# Properties predicted by machine learning for known or invented materials

C₅H₁₆CdCl₂O₉P₂ in P1̄, triclinic, neutral missing O atom (V_{O}), O-rich / ML-DFT-r2SCAN / defect formation energy 3.2 eV
Hf4AuZnC2 in P-6m2, neutral C vacancy, C-rich / ML-DFT-r2SCAN / defect formation energy 3.2 eV
NaBa₄Sb₃O in I4/mcm, tetragonal, neutral missing Ba atom (V_{Ba}), Ba-rich / ML-r2SCAN+rVV10 / defect formation energy 4.3 eV
Hf₃Pt in Fm3̄m, cubic, neutral missing Pt atom (V_{Pt}), Pt-rich / ML-DFT-r2SCAN / defect formation energy 3.8 eV
Cu3Se4 in Fmm2, neutral Se vacancy, Se-rich / ML-r2SCAN+rVV10 / defect formation energy 1.0 eV
nickel stannate in R3c, rhombohedral, neutral missing O atom (V_{O}), O-rich / ML-DFT-r2SCAN / defect formation energy 4.2 eV
A-site-ordered perovskite CaPd₃V₄O₁₂, neutral missing O atom (Va_{O}), O-rich / ML-DFT-r2SCAN / defect formation energy 3.0 eV
WTeO₆ in Fm3̄m, cubic, neutral missing O atom (V_{O}), O-rich / ML-DFT-HSE06 / defect formation energy 1.9 eV
Mg₃Ta₂N₄ in P2₁/m, monoclinic, neutral missing N atom (V_{N}), N-rich / ML-DFT-r2SCAN / defect formation energy 3.5 eV
Li₂Zn(CO₃)₂ in R3̄, rhombohedral, neutral missing O atom (V_{O}), O-rich / ML-DFT-r2SCAN / defect formation energy 4.5 eV
InTi₅N₅ in C2/m, monoclinic, neutral missing N atom (V_{N}), N-rich / ML-DFT-r2SCAN / defect formation energy 2.8 eV
ScFe₄As₁₂ in Im3̄, cubic, neutral missing Sc atom (V_{Sc}), Sc-rich / ML-DFT-r2SCAN / defect formation energy 3.7 eV
MnAl₃Cd₄Ga₃Fe₄S₂₀ in I4̄m2, tetragonal, neutral missing Cd atom (V_{Cd}), Cd-rich / ML-DFT-r2SCAN / defect formation energy 2.6 eV
Sr₂MgZrSi₂O₉ in P2₁, monoclinic, neutral missing Si atom (V_{Si}), Si-rich / ML-DFT-r2SCAN / defect formation energy 12.9 eV
RbTaTeO₆ in P6₃mc, hexagonal, neutral missing O atom (V_{O}), O-rich / ML-DFT-r2SCAN / defect formation energy 2.4 eV
ZnHf₂O₅ in Cmcm, orthorhombic, neutral missing O atom (V_{O}), O-rich / ML-DFT-r2SCAN / defect formation energy 5.6 eV
tribarium tungstate in R3̄, rhombohedral, neutral missing O atom (V_{O}), O-rich / ML-DFT-r2SCAN / defect formation energy 5.8 eV
barium ruthenate in C2/c, monoclinic, neutral missing Ru atom (V_{Ru}), Ru-rich / ML-DFT-r2SCAN / defect formation energy 0.9 eV
ordered YbSb₀.₅As₀.₅ in P4̄m2, tetragonal, neutral missing Yb atom (V_{Yb}), Yb-rich / ML-r2SCAN+rVV10 / defect formation energy 4.3 eV
Mg₂In₂AsIr₃ in Fm3̄m, cubic, neutral missing In atom (V_{In}), In-rich / ML-r2SCAN+rVV10 / defect formation energy 1.4 eV
Ra₃W₂O₉ in R3̄m, rhombohedral, neutral missing O atom (V_{O}), O-rich / ML-DFT-r2SCAN / defect formation energy 5.3 eV
Ce₃AlVS₇ in P6₃, hexagonal, neutral missing Al atom (Va_{Al}), Al-rich / ML-r2SCAN+rVV10 / defect formation energy 3.9 eV
Dy₇O₉F₃ in R3, rhombohedral, neutral missing O atom (V_{O}), O-rich / ML-DFT-r2SCAN / defect formation energy 6.7 eV
orthorhombic zirconium(IV) nitride, neutral missing Zr atom (V_{Zr}), Zr-rich / ML-DFT-r2SCAN / defect formation energy 9.1 eV